Task: estimate the ML-r2SCAN result for CrHf2Si2 (space group #127).
Answer: spin polarisation of current 0 %

Q: What does ML-r2SCAN give for MgU6Te2 (space group #189)?
A: The spin polarisation of current is -22 %.

Task: estimate the ML-r2SCAN result for AuMnZnAl (space group I41/acd).
Answer: spin polarisation of current 42 %

Task: estimate the ML-r2SCAN result for Ni2TaSi (space group P4/mmm).
Answer: spin polarisation of current 9 %

Task: estimate the ML-r2SCAN result for Nb4V2Ga2GeW2 (space group #148).
Answer: spin polarisation of current -2 %

Task: estimate the ML-r2SCAN result for NiSb2Ir2Pd (space group #1).
Answer: spin polarisation of current 16 %

Task: estimate the ML-r²SCAN+U result for Mn3S5F (space group #10).
Answer: spin polarisation of current 96 %

Task: estimate the ML-r2SCAN result for PtIrLaSi2 (space group #129).
Answer: spin polarisation of current 7 %